# Properties predicted by machine learning for possibly hypothetical materials

monoclinic La<sub>4</sub>Al<sub>2</sub>O<sub>9</sub> (P2<sub>1</sub>/c, #14), missing La atom / ML-r2SCAN with HSE06 band edges (remark: further charges may be stable) / (+1/0) level relative to the valence band maximum: 1.3 eV
orthorhombic Zr<sub>3</sub>N<sub>4</sub> (Pnma, #62), H in an interstitial position / ML-r2SCAN with HSE06 band edges (remark: further charges may be stable) / (+1/0) level relative to the valence band maximum: 2.0 eV
orthorhombic Rb<sub>2</sub>PdO<sub>2</sub> (Immm, #71), native Pd interstitial / ML-DD-RSH-CAM (remark: further charges may be stable) / (+1/0) level relative to the valence band maximum: 2.3 eV
monoclinic CaAl<sub>4</sub>O<sub>7</sub> (C2/c, #15), La substitutional on Ca / ML-r2SCAN with HSE06 band edges (remark: further charges may be stable) / (+1/0) level relative to the valence band maximum: 5.7 eV
AgInO2 (R-3m), interstitial H / ML-DD-RSH-CAM (remark: further charges may be stable) / (+1/0) level relative to the valence band maximum: 2.3 eV
FeAsS (P21/c), Cl on S's site / ML-r2SCAN with HSE06 band edges (remark: further charges may be stable) / (+1/0) level relative to the valence band maximum: 0.6 eV
MgZnSe2 (I-42d), Al on Mg's site / ML-DD-RSH-CAM (remark: further charges may be stable) / (+1/0) level relative to the valence band maximum: 3.7 eV
trigonal HfS<sub>2</sub> (P-3m1, #164), F substitutional on S / ML-DFT-HSE06 (remark: further charges may be stable) / (+1/0) level relative to the valence band maximum: 1.9 eV